Surrogate-model predictions

Fm-3m Pd(111) on I41/amd Mo2N(101)
functional: ML-r2SCAN+rVV10
work of separation: 4.76 J m⁻²

Sb(0001) on W2C(101) (ζ-Fe2N structure)
functional: ML-r2SCAN+rVV10
remark: this method has passed no lab check, and failed one on pairs that react
work of separation: 1.76 J m⁻²

NiGe (001) on top of LiOH (001)
functional: ML-r2SCAN+rVV10
remark: this method failed a lab check: work of separation
work of separation: 0.35 J m⁻²

YZn (100) on top of rhombohedral Ga2O3 (0001)
functional: ML-r2SCAN+rVV10
remark: this method failed a lab check: work of separation
work of separation: 2.89 J m⁻²

Tm (10-11) on top of Os (0001)
functional: ML-r2SCAN+rVV10
work of separation: 4.23 J m⁻²

Tl (10-11) on top of cubic ZrO2 (110)
functional: ML-r2SCAN+rVV10
remark: this method failed a lab check: work of separation
work of separation: 0.59 J m⁻²

NdHg (110) on top of K2Se3 (100)
functional: ML-r2SCAN+rVV10
remark: this method failed a lab check: work of separation
work of separation: 1.63 J m⁻²

SrPd2 (100) on top of InGa3N4 (010) [wurtzite (11-20)]
functional: ML-r2SCAN+rVV10
remark: this method failed a lab check: work of separation
work of separation: 2.21 J m⁻²

Tm (0001) on top of Ba2ZrO4 (001)
functional: ML-r2SCAN+rVV10
remark: this method failed a lab check: work of separation
work of separation: 1.46 J m⁻²

Sr2Ru3O10 (10-1) on top of FePt (100)
functional: ML-r2SCAN+rVV10
work of separation: 3.74 J m⁻²

Mg (0001) on top of Nb3Ge (100)
functional: ML-r2SCAN+rVV10
work of separation: 2.11 J m⁻²

tetragonal YSi2 (101) on top of NiB (110)
functional: ML-r2SCAN+rVV10
work of separation: 2.81 J m⁻²